ML-r2SCAN predicts that Hf₅Ge₃ on top of H-terminated diamond(110) has an interface energy of 0.76 J/m².

ML-r2SCAN predicts that Mo₂B on top of AlN(000-1) has an interface energy of 3.02 J/m².

ML-r2SCAN predicts that HfB2 on F-terminated diamond(111) has an interface energy of -3.57 J/m².

ML-r2SCAN gives Ni₄B₃ on top of ZnO(0001) an interface energy of 1.32 J/m².

ML-r2SCAN predicts that NiSi₂ on top of ZnO(10-10) has an interface energy of 0.08 J/m².

ML-r2SCAN gives TaNi₂Ga on top of SiGe(001) an interface energy of 0.64 J/m².

ML-r2SCAN gives ZrCu₅ on top of CdSe(0001) an interface energy of 0.04 J/m².

ML-r2SCAN predicts that WIr₃ on top of InAlAs₂(001) has an interface energy of 1.30 J/m².

ML-r2SCAN gives YAu on In2AsP(001) an interface energy of -0.69 J/m².

ML-r2SCAN predicts that Zr3Cu4Si2 on InGaP2(001) has an interface energy of -0.13 J/m².

ML-r2SCAN gives Ni₃Sn₄ on top of InAlAs₂(110) an interface energy of 0.84 J/m².

ML-r2SCAN predicts that Zr₂Si on top of InAlAs₂(110) has an interface energy of 0.51 J/m².

ML-r2SCAN gives Ru₂P on top of AlGaSb₂(001) an interface energy of 0.66 J/m².

ML-r2SCAN predicts that TiGe₂ on top of 6H-SiC(000-1) has an interface energy of 1.64 J/m².

ML-r2SCAN gives W₂B on top of Ge(111) an interface energy of 1.92 J/m².

ML-r2SCAN predicts that IrSi on top of Ga₂AsSb(001) has an interface energy of 1.15 J/m².

ML-r2SCAN gives Ni₂In₃ on top of GaSb(001) an interface energy of 0.77 J/m².

ML-r2SCAN gives Sr5Si3 on ZnTe(110) an interface energy of -1.25 J/m².

ML-r2SCAN gives Pt on top of AlP(110) an interface energy of -1.67 J/m².

ML-r2SCAN predicts that NiP₃ on top of c-BN(110) has an interface energy of 3.70 J/m².

ML-r2SCAN predicts that TiN on top of InP(110) has an interface energy of 1.79 J/m².

ML-r2SCAN gives Er₅Si₃ on top of InGaP₂(001) an interface energy of -1.16 J/m².

ML-r2SCAN predicts that Os on top of β-Ga₂O₃(010) has an interface energy of 3.39 J/m².

ML-r2SCAN predicts that Yb₃Si₅ on top of AlGaSb₂(110) has an interface energy of 0.32 J/m².

ML-r2SCAN predicts that Sc3Si5 on diamond(110) has an interface energy of 3.43 J/m².

ML-r2SCAN gives Be₄B on top of AlSb(110) an interface energy of 1.35 J/m².

ML-r2SCAN predicts that VGe₂ on top of Cd₂SeTe(110) has an interface energy of 1.12 J/m².

ML-r2SCAN gives AuGa₂ on top of ZnO(10-10) an interface energy of 0.67 J/m².

ML-r2SCAN gives PdAs₂ on top of Si(111), with segregated Ga an interface energy of 0.61 J/m².

ML-r2SCAN predicts that YRh₂ on top of AlGaN₂(000-1) has an interface energy of 1.12 J/m².

ML-r2SCAN predicts that WGe₂ on top of ZnO(10-10) has an interface energy of 1.49 J/m².

ML-r2SCAN predicts that ZrC on top of ZnTe(110) has an interface energy of 0.57 J/m².